Machine-learning estimates for real and hypothetical materials.

According to an ML model of a dielectric-dependent hybrid + spin-orbit coupling, the KxNa1−xNbO3 (x = 0.5)/Ba0.5Sr0.5Zr0.5Sn0.5O3 heterojunction, strained to LaLuO3 (001) (remark: this method failed a lab check) has a valence band discontinuity ΔEv (positive if higher in K0.5Na0.5NbO3) of 0.8 eV.
At the ML-r²SCAN+rVV10 level, glassy yttrium aluminum oxide (Al/(Y+Al) = 0.44) (remark: a learned potential made the glass) shows a ΔEf of -3.6 eV atom⁻¹.
According to ML-DFT-r2SCAN, tetragonal HfNbMg (space group I4/mmm) has an estimated band gap Eg of 0.0 eV.
At the ML-DFT-r2SCAN level, tetragonal Ta4CoRu (space group P4/mcc) shows a ΔEf of -0.2 eV atom⁻¹.
According to ML-r²SCAN+rVV10, the (10-11) surface of Y2OS (space group P63/mmc) has a surface energy per unit area of 1.3 J/m^2.
According to ML-r²SCAN with HSE06's shift, glassy Si-Zn-O-N (cation ratio Si:Zn = 91:9, N/(N+O) = 0.35) (remark: a learned potential made the glass; this method failed a lab check) has an estimated optical gap E_opt from Tauc extrapolation of 4.9 eV.
At the ML-DFT-HSE06 level, monoclinic KRhSe16S3O (space group C2/m) shows an estimated band gap Eg of 1.9 eV.
At the ML-r²SCAN+rVV10 level, glassy ZnSnHfOx (Zn:Sn:Hf = 77:12:11) (remark: a learned potential made the glass) shows a mass per unit volume of 6.4 g cm⁻³.